# Estimates from a network trained on simulations for known or invented materials (not first-principles results)

When Ca6Mg23Bi (Fm-3m, No. 225) is calculated with ML-r²SCAN, quasi-harmonic to first order, the mean linear thermal expansion at 300 K by r2SCAN is 19 10⁻⁶/K.
When CaHg6O11 (P6_3/mmc, No. 194) is calculated with ML-r²SCAN+U (remark: without LO-TO splitting), the top optical phonon is 728 cm⁻¹.
When FrTl5Cl6 (C2/m) is calculated with ML-r²SCAN+rVV10, the hole mass is 1.0 m_e.
We ran ML-r²SCAN+rVV10 on non-crystalline Sn0.34Si0.32La0.2In0.14Ox (remark: a learned potential made the glass) and found that its formation energy is -2.6 eV/atom.
When the MoC(10−11) (tungsten carbide structure)–Rh(111) interface is calculated with ML-r²SCAN+rVV10 (remark: this method failed a lab check), the work of separation is 4.6 J/m².
We ran ML-r²SCAN on KCdGeAs2 (R-3) (at 300 K) and found that its isotopically pure lattice thermal conductivity is 1.6 W/(m K).
When Ba8AgP5 (I-4, No. 82) is calculated with ML-r²SCAN+rVV10, the bulk modulus is 34 GPa.
We ran ML-HSE06 on Y4MgO2S (P2/m) and found that its estimated band gap is 0.0 eV.